Read every value below as a machine-learned estimate of what the stated method would give, not as a calculation or measurement. Some random noise has been added.

Question: For the Re/SiGe(001) interface with an extra Cu atom between lattice sites (remark: an idealized interface), what is the segregation energy (dopant energy at the best interface site minus that inside the semiconductor) in estimated r2SCAN? Answer: -1.66 eV.
Estimated interfacial work of separation for a film of Rh(111) on ZrSiO4(100) (zircon structure) with an amount of S equivalent to 0.29 ML at the interface (remark: not checked against measurements) (estimated r2SCAN): about 0.09 J/m².
Q: What is the estimated HSE06 complex binding energy (sum of the two neutral formation energies minus that of the neutral pair) for the nearest-neighbour configuration of Mn substituting for Ge and one Zr atom in an interstitial position in germanium? A: about 2.4 eV.
Estimated r2SCAN puts the bulk-to-interface segregation energy for a single Se atom replacing Si where Cu2As (relaxed from COD 1527863) meets Si(001) (remark: an idealized interface) at -1.0 eV.
Evaluating the complex binding energy (sum of the two neutral formation energies minus that of the neutral pair) for an extra W atom on the monolayer and a vacancy on the S sublattice on neighbouring sites in monolayer WS2 with estimated HSE06 gives 2.34 eV.
The pair dissociation energy (energy needed to split the neutral pair into isolated neutral defects) obtained with estimated HSE06 for a single Zn atom replacing B and Hf occupying one B site on neighbouring sites in cubic BN is about 4.25 eV.
With exchange and correlation described by estimated HSE06, the pairwise binding energy for a vacancy on the As sublattice next to the Sn_Al substitutional defect in zinc-blende AlAs (remark: all defects neutral) is 1.31 eV.
Within the estimated HSE06 approximation, the neutral-state binding energy for the nearest-neighbour pair of the Pd_Sn substitutional defect and the Re_Sn substitutional defect in litharge-type SnO takes the value 0.95 eV.
The estimated HSE06 data give the neutral-pair binding energy for the first-neighbour pair formed by Mn at a site normally held by Si and the Cr_Si substitutional defect in SiGe, ordered as zinc blende (the real alloy is random) as 0.6 eV.
According to estimated HSE06, the defect-pair binding energy for the N-on-S substitution with the Ni_i defect as its nearest neighbour in zinc-blende ZnS (remark: all defects neutral) equals 3.2 eV.
The estimated r2SCAN+rVV10 interfacial work of separation (both surfaces relaxed, impurity retained by the one that binds it more strongly) for In2O3(110) (bixbyite structure) covered first with C at 0.33 monolayer coverage and then with Ta(110) (remark: this method failed a lab check: a work of adhesion's change between two substrates) is about 3.1 J/m².
The estimated HSE06 number for the binding energy (energy released when two neutral defects form a neutral pair) of Ag occupying one Si site directly beside C at a site normally held by Si in SiGe is 0.16 eV.
